Machine-learning estimates for real and hypothetical materials (not simulated directly)

| Compound | Symmetry | System | Functional | Remark | Result |
|---|---|---|---|---|---|
| BaTiO3/CaTiO3 heterostructure, strained to Ba0.5Sr0.5TiO3 (001) | - | - | an ML model of a dielectric-dependent hybrid+SOC | this method failed a lab check | conduction band step from BaTiO3 to CaTiO3 0.33 eV |
| LaHf4Ti2Fe9Pd | R-3m | - | ML-r2SCAN meta-GGA | - | predicted energy band gap 0.00 eV |
| amorphous Sb61Y31La8 oxide | - | - | ML-r2SCAN meta-GGA | a learned potential made the glass | energy of formation per atom -2.46 eV atom⁻¹ |
| YC2 | I4/mmm | (101) surface | ML-r2SCAN meta-GGA | - | surface formation energy 1.37 J m-2 |
| C2H10N2La2O16S4 | P-1 | - | ML-r²SCAN+rVV10 | - | average electron effective mass 22.3 m0 |
| zinc rhodate (ZnRh2O4) | I4_1md | Zn vacancy migration, ion charge: 2, path: the easiest | ML-HSE06 on a learned potential's paths | - | migration barrier 0.42 eV |
| ordered Ba0.25Sr0.75F2 | Pm-3m | K_Ba defect, in the growth that favours it most | ML-r²SCAN with HSE06 band edges | further charges may be stable | defect formation energy E^f for a mid-gap Fermi level -1.65 eV |
| Cmcm YSi(010) on P-3m1 CaCd2P2(0001) | - | - | ML-r²SCAN+rVV10 with HSE06 band edges | this method failed a lab check | barrier height Φ_Bn 0.61 eV |
| amorphous Hf46Si30Y24 oxynitride with 30% N | - | - | ML-r²SCAN+rVV10 | a learned potential made the glass | mass density 6.72 g/cm^3 |
| amorphous Te40As22Se38 | - | - | ML-HSE06 hybrid DFT | a learned potential made the glass | predicted electronic gap not counting tail states 1.58 eV |
| monolayer WSe2 contacted by NbC(100) | - | - | ML-r²SCAN+rVV10 with HSE06 band edges | this method failed a lab check | barrier height Φ_Bn 0.35 eV |
| CoGeO4 | R-3m | - | ML-r2SCAN meta-GGA | - | G 66 GPa |
| MgCuCr2O8 | P-1 | - | ML-r2SCAN meta-GGA | - | formation energy -1.81 eV atom⁻¹ |
| HfCoTe | F-43m | (110) facet | ML-r²SCAN+rVV10 | - | surface formation energy 0.93 J m-2 |
| Li4Al4Ti2V4WO25 | P1 | - | ML-r2SCAN meta-GGA | - | G 56 GPa |
| K12Tl3BSe12 | R3 | at 300 K | ML-r²SCAN+rVV10 | - | lattice thermal conductivity without isotope scattering 0.33 W m-1 K-1 |
| HfTe6 | C2/m | (011) facet | ML-RPBE | - | E_ad of C using RPBE 4.37 eV |
| Mg32Si15C | Im-3m | Si_Mg defect, in the growth that favours it most | ML-r²SCAN with HSE06 band edges | further charges may be stable | defect formation energy E^f for a mid-gap Fermi level 1.18 eV |
| Mg5As2OS | Cmc2_1 | - | ML-r2SCAN meta-GGA | - | bulk elastic modulus 67 GPa |
| rutile RuO2(110)/trigonal CaI2(0001) Schottky contact | - | - | ML-r²SCAN+rVV10 with HSE06 band edges | this method failed a lab check | barrier height Φ_Bn 3.00 eV |
| PtSi2 | Fm-3m | (110) surface | ML-RPBE | - | E_ad of C using RPBE 3.06 eV |
| Cs2RbCa2W2O8(AsO4) | P-1 | - | ML-r²SCAN0 | - | formation energy -2.49 eV atom⁻¹ |
| AuGeNbO5 | Pbca | (001) facet | ML-r2SCAN meta-GGA | - | surface formation energy 0.59 J m-2 |
| Mo2N on H-terminated diamond(001) | - | - | ML-r2SCAN meta-GGA | - | interface energy 2.32 J m-2 |